Machine-learning estimates, not calculations

{"formula": "I4/mcm Pt3Ge(211) on P6/mmm BaAg5(11-21)", "xc": "ML-estimated r2SCAN+rVV10", "work of separation [J/m²]": 2.42}